Surrogate-model predictions

Within surrogate HSE06, O replacing a N atom next to Sn in place of one B atom in BN (space group F-43m) (remark: shallow levels aren't counted) is found to have a transition level above valence band (0/-2) of 5.45 eV.

A complex of an extra, interstitial C atom and a N interstitial in α-quartz SiO2 was studied in surrogate HSE06 (remark: shallow levels aren't counted), where its transition level above valence band (0/-1) equals 5.24 eV.

Within estimated HSE06, the nearest-neighbour pair of P at a site normally held by F and an extra H atom between lattice sites in fluorite CaF2 (remark: shallow levels aren't counted) is found to have a position of the +3/+1 level above the VBM of 2.99 eV.

Within estimated HSE06, the nearest-neighbour pair of Mo substituting for Ga and Si substituting for Ga in beta-Ga2O3 (space group C2/m) (remark: shallow levels aren't counted) is found to have a thermodynamic charge transition level (+4/+3) from the valence band of 1.1 eV.

Within ML-HSE06, Be at an Al site next to Mg in place of one Al atom in α-Al2O3 (remark: shallow levels aren't counted) is found to have a 0/-1 charge-state transition energy above the VBM of 1.35 eV.

Within estimated HSE06, the nearest-neighbour configuration of Sc substituting for Sn and F on the O sublattice in α-SnO (space group P4/nmm) (remark: shallow levels aren't counted) is found to have a +2/0 ionization level above the VBM of 0.04 eV.

The O_C substitutional defect in the first coordination shell of substitutional Mn on the C site in 3C-SiC (space group F-43m) was studied in ML-predicted HSE06 (remark: shallow levels aren't counted), where its position of the +3/+2 level above the VBM equals 0.43 eV.

Within ML-estimated HSE06, an Y_Ga substitution beside Ga on the As site in zinc-blende GaAs (remark: shallow levels aren't counted) is found to have a thermodynamic charge transition level (+1/0) from the valence band of 0.21 eV.

W on Al's site next to interstitial H in zinc-blende AlAs was studied in estimated HSE06 (remark: shallow levels aren't counted), where its +2/+1 ionization level above the VBM equals 0.76 eV.

Sr on the La site beside an Ag atom occupying a La site in A-La2O3 was studied in surrogate HSE06 (remark: shallow levels aren't counted), where its E(-1/-3) − E_VBM equals 1.42 eV.

Within ML-predicted HSE06, Sc at a site normally held by Y adjacent to Sn substituting for Y in cubic Y2O3 (remark: shallow levels aren't counted) is found to have a ε(-2/-3) − E_V of 5.44 eV.

The Zr_Cu-N_i complex in cuprite Cu2O was studied in surrogate HSE06 (remark: shallow levels aren't counted), where its E(+1/0) − E_VBM equals 0.32 eV.

The Nb_Hf-Cu_i pair in monoclinic HfO2 was studied in ML-estimated HSE06 (remark: shallow levels aren't counted), where its +2/+1 level, VBM-referenced equals 3.43 eV.

Within ML-HSE06, a complex of C substituting for Mg and Ga at a Mg site in periclase (MgO) (remark: shallow levels aren't counted) is found to have a ε(-2/-3) referenced to the valence band edge of 5.88 eV.

A single Si atom replacing Hf in the first coordination shell of the O interstitial in HfZrO4 (space group Pc) (an ordered alloy) was studied in ML-predicted HSE06 (remark: shallow levels aren't counted), where its ε(0/-2) − E_V equals 2.32 eV.

Within estimated HSE06, Zn substituting for Al beside a Ni_Al substitution in wurtzite AlN (remark: shallow levels aren't counted) is found to have a ε(0/-1) referenced to the valence band edge of 1.04 eV.

Within estimated HSE06, a nearest-neighbor pair of strontium replacing a scandium atom and nitrogen in place of one oxygen atom in cubic Sc2O3 (space group Ia-3) (remark: shallow levels aren't counted) is found to have an energy of the +5/+4 transition above the valence band top of 0.07 eV.

The F_i-Na_i pair in diamond cubic Si (space group Fd-3m) was studied in ML-HSE06 (remark: shallow levels aren't counted), where its E(+2/0) − E_VBM equals 0.32 eV.

A B atom occupying a Ge site paired with a Co atom occupying a Ge site in zinc-blende SiGe (space group F-43m) (an ordered alloy) was studied in surrogate HSE06 (remark: shallow levels aren't counted), where its transition level for 0/-1 relative to the VBM equals 0.34 eV.

Within ML-predicted HSE06, a Ga atom occupying a Sn site next to a Se_O substitution in rutile SnO2 (remark: shallow levels aren't counted) is found to have a +5/+3 thermodynamic level (from VBM) of 0.32 eV.

Within ML-estimated HSE06, interstitial H immediately neighbouring one P atom in place of a host As atom in zinc-blende BAs (remark: shallow levels aren't counted) is found to have a +1/0 level, VBM-referenced of 0.61 eV.

Mg at a Ga site next to a vacant N site in wurtzite GaN (space group P63mc) was studied in estimated HSE06 (remark: shallow levels aren't counted), where its transition level above valence band (+2/0) equals 0.77 eV.

Within estimated HSE06, the 1NN complex of one Fe atom in place of a host W atom with Ag at a site normally held by W in 2H-WSe2 (space group P63/mmc) (remark: shallow levels aren't counted) is found to have a location of ε(+1/0) above the valence band edge of 0.06 eV.

Within ML-predicted HSE06, the Cd_Si-Se_N complex in beta-Si3N4 (space group P63/m) (remark: shallow levels aren't counted) is found to have a ε(+1/0) − E_V of 0.56 eV.

The nearest-neighbour configuration of Sn substituting for Zn and a single I atom replacing O in wurtzite ZnO was studied in ML-HSE06 (remark: shallow levels aren't counted), where its ε(+2/+1) − E_V equals 2.04 eV.

One K atom in an interstitial position paired with substitutional Ni on the Ce site at nearest-neighbour distance in ceria (CeO2) (space group Fm-3m) was studied in surrogate HSE06 (remark: shallow levels aren't counted), where its location of ε(+2/+1) above the valence band edge equals 0.48 eV.

The first-neighbour pair formed by a single Mn atom replacing Ge and the B_Ge substitutional defect in diamond-cubic Ge was studied in estimated HSE06 (remark: shallow levels aren't counted), where its 0/-1 ionization level above the VBM equals 0.34 eV.

A selenium atom occupying a nitrogen site next to a beryllium interstitial in Si2N2O (space group Cmc21) was studied in ML-HSE06 (remark: shallow levels aren't counted), where its transition level above valence band (+1/-1) equals 5.06 eV.

Within ML-predicted HSE06, a complex of Al replacing an In atom and a Mo atom occupying an In site in bixbyite In2O3 (remark: shallow levels aren't counted) is found to have a thermodynamic charge transition level (+2/+1) from the valence band of 2.43 eV.

The C_Ge-Y_Ge complex in quartz-type GeO2 was studied in ML-estimated HSE06 (remark: shallow levels aren't counted), where its transition level above valence band (+1/0) equals 1.28 eV.

Within ML-estimated HSE06, aluminum replacing a gallium atom paired with substitutional tantalum on the zinc sublattice in InGaZnO4 (space group P2/m) (an ordered alloy) (remark: shallow levels aren't counted) is found to have a (+2/+1) level measured from the valence band maximum of 2.73 eV.

The Ge-on-Zn substitution with the Fe interstitial as its nearest neighbour in zinc-blende ZnSe was studied in estimated HSE06 (remark: shallow levels aren't counted), where its (+3/+2) level measured from the valence band maximum equals 0.65 eV.